Ba8Zr3RuN4F20 (space group P-6m2) was studied in ML-r2SCAN shifted to the HSE06 gap, where its limiting efficiency of a 0.5-micrometre-thick solar cell based on the direct absorption spectrum equals 4.3 %.
Within ML-r2SCAN+rVV10 shifted to the HSE06 gap, Se18H30Br2O2P2PtTe2 (space group P-1) is found to have a limiting efficiency of a 0.5-micrometre-thick solar cell based on the direct absorption spectrum of 13.8 %.
Within ML-r2SCAN+rVV10 shifted to the HSE06 gap, Al1 Mg1 O1 P1 (space group Pna2$_{1}$) is found to have a limiting efficiency of a 0.5-micrometre-thick solar cell based on the direct absorption spectrum of 1.1 %.
Mn3 S6 Si2 (space group P$\bar{3}$1c) was studied in ML-r2SCAN shifted to the HSE06 gap, where its limiting efficiency of a 0.5-micrometre-thick solar cell based on the direct absorption spectrum equals 3.4 %.
Within ML-r2SCAN+rVV10 shifted to the HSE06 gap, Cs3 Hf1 La3 S8 (space group P6$_{3}$) is found to have a limiting efficiency of a 0.5-micrometre-thick solar cell based on the direct absorption spectrum of 2.0 %.
Within ML-r2SCAN+rVV10 shifted to the HSE06 gap, Ag3 In3 Mn2 S8 (space group C2) is found to have a limiting efficiency of a 0.5-micrometre-thick solar cell based on the direct absorption spectrum of 22.8 %.
Ga3 In1 S5 (space group P2$_{1}$) was studied in ML-r2SCAN shifted to the HSE06 gap, where its limiting efficiency of a 0.5-micrometre-thick solar cell based on the direct absorption spectrum equals 2.4 %.
Within ML-r2SCAN+rVV10 shifted to the HSE06 gap, C$_{4}$H$_{8}$BF$_{4}$As$_{5}$ (space group P2$_{1}$/c) is found to have a limiting efficiency of a 0.5-micrometre-thick solar cell based on the direct absorption spectrum of 3.6 %.
Co1 Li4 O6 Si1 (space group C2) was studied in ML-r2SCAN+U shifted to the HSE06 gap, where its limiting efficiency of a 0.5-micrometre-thick solar cell based on the direct absorption spectrum equals 4.1 %.
Within ML-r2SCAN shifted to the HSE06 gap, SrNb2O6 (space group C2221) is found to have a limiting efficiency of a 0.5-micrometre-thick solar cell based on the direct absorption spectrum of 0.0 %.
Within ML-r2SCAN shifted to the HSE06 gap, In1 Mo4 Se8 (space group F$\bar{4}$3m) is found to have a limiting efficiency of a 0.5-micrometre-thick solar cell based on the direct absorption spectrum of 23.1 %.
As4 Cs1 H3 O12 (space group P1) was studied in ML-r2SCAN shifted to the HSE06 gap, where its limiting efficiency of a 0.5-micrometre-thick solar cell based on the direct absorption spectrum equals 0.0 %.